Machine-learning estimates, not calculations

{"formula": "InP (indium phosphide)", "case": "Sn(In)-Hf(In)", "xc": "ML-HSE06", "Eb (positive if bound) for (Hf(In)-Sn(In))[2+] formed from Hf(In)[1+] + Sn(In)[1+] [eV]": -0.29}
{"formula": "theta-alumina", "sg": "C2/m", "case": "F(O)-Ag(Al)", "xc": "surrogate HSE06", "Eb (positive if bound) for (Ag(Al)-F(O))[0] formed from Ag(Al)[1−] + F(O)[1+] [eV]": 1.34}
{"formula": "4H-silicon carbide", "case": "complex formed by a vanadium interstitial and Si-site Bi", "xc": "ML-HSE06", "remark": "shallow levels aren't counted", "(3+/2+) defect level below the bottom of the conduction band [eV]": 2.35}
{"formula": "Si (silicon)", "case": "Pt(Si)-Ag(Si)", "xc": "ML-estimated HSE06", "Eb (positive if bound) for (Ag(Si)-Pt(Si))[0] formed from Ag(Si)[0] + Pt(Si)[0] [eV]": 1.54}
{"formula": "monoclinic zirconia", "case": "O(i)-Be(Zr)", "xc": "ML-predicted HSE06", "remark": "shallow levels aren't counted", "(2−/4−) defect level below the bottom of the conduction band [eV]": 2.24}
{"formula": "cubic Sc2O3", "sg": "Ia-3", "case": "N on O's site next to Ta on Sc's site", "xc": "ML-predicted HSE06", "Eb (positive if bound) for (N(O)-Ta(Sc))[3+] formed from N(O)[1+] + Ta(Sc)[2+] [eV]": -0.36}
{"formula": "zinc-blende ZnS", "case": "Na(Zn)-Ag(Zn)", "xc": "ML-predicted HSE06", "Eb (positive if bound) for (Ag(Zn)-Na(Zn))[1−] formed from Ag(Zn)[0] + Na(Zn)[1−] [eV]": 0.18}
{"formula": "antiferrodistortive strontium titanate", "case": "Lu(Ti)-Hf(Sr)", "xc": "estimated HSE06", "remark": "shallow levels aren't counted", "(1+/0) defect level above the top of the valence band [eV]": 3.27}